# A fitted model's guesses for real and hypothetical materials

Q: What does ML-HSE06 + spin-orbit coupling give for AlP0.625Sb0.375/GaAs on InAs(001) (remark: this method failed a lab check)?
A: The valence band offset (AlP0.625Sb0.375 relative to GaAs) is -0.3 eV.

Task: estimate the ML-HSE06 + spin-orbit coupling result for the Al0.5Ga0.5As0.875Sb0.125/GaAs interface, coherently strained to (001)-oriented In0.625Ga0.375P (remark: this method failed a lab check).
Answer: valence band offset (Al0.5Ga0.5As0.875Sb0.125 relative to GaAs) -0.1 eV

Task: estimate the ML-HSE06 + spin-orbit coupling result for the In0.1875Ga0.8125As/Hg0.0625Zn0.9375Se0.9375Te0.0625 interface, coherently strained to (001)-oriented In0.375Al0.625As (remark: this method failed a lab check).
Answer: valence band offset (In0.1875Ga0.8125As relative to Hg0.0625Zn0.9375Se0.9375Te0.0625) 0.7 eV

Task: estimate the ML-HSE06 + spin-orbit coupling result for the Si/Zn0.0625Mg0.9375S0.8125Se0.1875 interface, coherently strained to (001)-oriented Si0.75Ge0.25 (remark: this method failed a lab check).
Answer: valence band offset (Si relative to Zn0.0625Mg0.9375S0.8125Se0.1875) 1.9 eV

Task: estimate the ML-HSE06 + spin-orbit coupling result for the GaAs0.3125Sb0.6875/InAs0.6875P0.3125 interface, coherently strained to (001)-oriented In0.8125Al0.1875As (remark: this method failed a lab check).
Answer: valence band offset (GaAs0.3125Sb0.6875 relative to InAs0.6875P0.3125) 0.6 eV

Q: What does ML-HSE06 + spin-orbit coupling give for the AlAs0.875Sb0.125/AlAs0.875P0.125 interface, coherently strained to (110)-oriented GaAs (remark: this method failed a lab check)?
A: The valence band offset (AlAs0.875Sb0.125 relative to AlAs0.875P0.125) is 0.4 eV.

Q: What does ML-HSE06 + spin-orbit coupling give for the Al0.6875Ga0.3125Sb/ZnS0.25Te0.75 interface, coherently strained to (001)-oriented InAs (remark: this method failed a lab check)?
A: The valence band offset (Al0.6875Ga0.3125Sb relative to ZnS0.25Te0.75) is 0.6 eV.

Task: estimate the ML-HSE06 + spin-orbit coupling result for MgS0.5Te0.5/In0.8125Al0.1875As on AlAs0.0625Sb0.9375(001) (remark: this method failed a lab check).
Answer: valence band offset (MgS0.5Te0.5 relative to In0.8125Al0.1875As) -1.0 eV

Task: estimate the ML-HSE06 + spin-orbit coupling result for the In0.5Al0.5As/In0.6875Ga0.3125As0.375Sb0.625 interface, coherently strained to (001)-oriented InAs (remark: this method failed a lab check).
Answer: valence band offset (In0.5Al0.5As relative to In0.6875Ga0.3125As0.375Sb0.625) -0.7 eV

Task: estimate the ML-HSE06 + spin-orbit coupling result for In0.5625Al0.4375As0.375P0.625/In0.25Al0.75As on Hg0.1875Mg0.8125Se(110) (remark: this method failed a lab check).
Answer: valence band offset (In0.5625Al0.4375As0.375P0.625 relative to In0.25Al0.75As) -0.1 eV

Task: estimate the ML-HSE06 + spin-orbit coupling result for the Hg0.625Zn0.375Se0.125Te0.875/Hg0.625Cd0.375S0.375Te0.625 interface, coherently strained to (001)-oriented Zn0.4375Cd0.5625Te (remark: this method failed a lab check).
Answer: valence band offset (Hg0.625Zn0.375Se0.125Te0.875 relative to Hg0.625Cd0.375S0.375Te0.625) 0.2 eV

Q: What does ML-HSE06 + spin-orbit coupling give for the In0.125Ga0.875As0.5625P0.4375/In0.3125Al0.25Ga0.4375P interface, coherently strained to (001)-oriented InP (remark: this method failed a lab check)?
A: The valence band offset (In0.125Ga0.875As0.5625P0.4375 relative to In0.3125Al0.25Ga0.4375P) is 0.3 eV.

Task: estimate the ML-HSE06 + spin-orbit coupling result for the In0.25Al0.75P/ZnSe interface, coherently strained to (110)-oriented Ge (remark: this method failed a lab check).
Answer: valence band offset (In0.25Al0.75P relative to ZnSe) 0.2 eV

Q: What does ML-HSE06 + spin-orbit coupling give for the In0.5625Ga0.4375P/MgS interface, coherently strained to (001)-oriented GaAs (remark: this method failed a lab check)?
A: The valence band offset (In0.5625Ga0.4375P relative to MgS) is 2.1 eV.

Q: What does ML-HSE06 + spin-orbit coupling give for the Al0.5625Ga0.4375As0.1875Sb0.8125/In0.625Al0.375P interface, coherently strained to (001)-oriented GaP (remark: this method failed a lab check)?
A: The valence band offset (Al0.5625Ga0.4375As0.1875Sb0.8125 relative to In0.625Al0.375P) is 1.4 eV.

Q: What does ML-HSE06 + spin-orbit coupling give for the In0.4375Al0.5625As0.875P0.125/GaAs0.625Sb0.375 interface, coherently strained to (001)-oriented InP (remark: this method failed a lab check)?
A: The valence band offset (In0.4375Al0.5625As0.875P0.125 relative to GaAs0.625Sb0.375) is -0.7 eV.